Values estimated by a neural network for known or invented materials (not first-principles results).

- KMoO(As2O7) [P21/c]: ML-r2SCAN+U shifted to the HSE06 gap predicted absorption edge offset above Eg 0.154 eV
- BeH₂ [No. 60]: ML-r2SCAN shifted to the HSE06 gap predicted absorption edge offset above Eg 0.592 eV
- Fr₂RbIrF₆ [No. 225]: ML-r2SCAN shifted to the HSE06 gap predicted absorption edge offset above Eg 2.135 eV
- Si₆Sb₃AsSe₆ [No. 36]: ML-r2SCAN+rVV10 shifted to the HSE06 gap predicted absorption edge offset above Eg 0.317 eV
- K₃InSb₂ [No. 72]: ML-r2SCAN+rVV10 shifted to the HSE06 gap predicted absorption edge offset above Eg 0.146 eV
- La₂Bi₆S₃O₉ [No. 47]: ML-r2SCAN shifted to the HSE06 gap + spin-orbit coupling predicted absorption edge offset above Eg 0.326 eV
- Fr₄Hg₂MoBr₆Cl₆ [No. 155]: ML-r2SCAN+U+rVV10 shifted to the HSE06 gap predicted absorption edge offset above Eg 0.438 eV
- C16H11F3O [P-1]: ML-r2SCAN+rVV10 shifted to the HSE06 gap predicted absorption edge offset above Eg 0.044 eV
- ZnOsPO₆ [No. 102]: ML-r2SCAN shifted to the HSE06 gap predicted absorption edge offset above Eg 0.102 eV
- KBaInP₂ [No. 57]: ML-r2SCAN+rVV10 shifted to the HSE06 gap predicted absorption edge offset above Eg 0.159 eV
- Rb₂Y₂FeGeS₆ [No. 2]: ML-r2SCAN+rVV10 shifted to the HSE06 gap predicted absorption edge offset above Eg 0.078 eV
- K₂Mo₂O₇ [No. 12]: ML-r2SCAN+rVV10 shifted to the HSE06 gap predicted absorption edge offset above Eg 0.069 eV
- Ca₃ZnGa₄F₂₀ [No. 14]: ML-r2SCAN shifted to the HSE06 gap + spin-orbit coupling predicted absorption edge offset above Eg 0.622 eV
- Ba₂Cu₂TlF₁₁ [No. 145]: ML-r2SCAN shifted to the HSE06 gap predicted absorption edge offset above Eg 0.079 eV
- Ba10Sr3Ca2As5N5 [C2]: ML-r2SCAN+rVV10 shifted to the HSE06 gap predicted absorption edge offset above Eg 0.167 eV
- Cs18RbHBrCl15 [C2/m]: ML-r2SCAN+rVV10 shifted to the HSE06 gap predicted absorption edge offset above Eg 0.676 eV
- NaZnSnSb [No. 4]: ML-r2SCAN shifted to the HSE06 gap predicted absorption edge offset above Eg 0.349 eV
- K₈PbO₆ [No. 148]: ML-r2SCAN shifted to the HSE06 gap predicted absorption edge offset above Eg 0.199 eV
- H₂₁C₁₁N₅O₂ [No. 14]: ML-r2SCAN+rVV10 shifted to the HSE06 gap predicted absorption edge offset above Eg 0.069 eV
- P9H7N7 [Pc]: ML-r2SCAN+rVV10 shifted to the HSE06 gap predicted absorption edge offset above Eg 0.115 eV
- TiAs2O7 [P-1]: ML-r2SCAN shifted to the HSE06 gap predicted absorption edge offset above Eg 0.139 eV
- Cs₂CuPbCl₈ [No. 2]: ML-r2SCAN+U+rVV10 shifted to the HSE06 gap predicted absorption edge offset above Eg 0.114 eV
- V₅Ge₅O₁₃ [No. 2]: ML-r2SCAN+U shifted to the HSE06 gap predicted absorption edge offset above Eg 0.074 eV
- Ag₂CdSeBr₂ [No. 36]: ML-r2SCAN+rVV10 shifted to the HSE06 gap predicted absorption edge offset above Eg 0.156 eV
- Ba₄SrAs₂Se₅S₄ [No. 62]: ML-r2SCAN shifted to the HSE06 gap + spin-orbit coupling predicted absorption edge offset above Eg 0.209 eV
- Th₃ReO₈ [No. 14]: ML-r2SCAN shifted to the HSE06 gap predicted absorption edge offset above Eg 0.106 eV
- Hg2Mo2As3PSe4 [C2/c]: ML-r2SCAN+rVV10 shifted to the HSE06 gap predicted absorption edge offset above Eg 0.325 eV
- BaGa₄B₂S₁₀ [No. 40]: ML-r2SCAN shifted to the HSE06 gap predicted absorption edge offset above Eg 0.324 eV
- Sr₃CaRu₂O₉ [No. 14]: ML-r2SCAN shifted to the HSE06 gap predicted absorption edge offset above Eg 0.192 eV
- K2NaTlBr6 [P21/c]: ML-r2SCAN+rVV10 shifted to the HSE06 gap predicted absorption edge offset above Eg 0.123 eV
- Rb6ZnSe4 [P63mc]: ML-r2SCAN+rVV10 shifted to the HSE06 gap predicted absorption edge offset above Eg 0.074 eV
- Sr2HgO2F [R-3m]: ML-r2SCAN shifted to the HSE06 gap predicted absorption edge offset above Eg 0.193 eV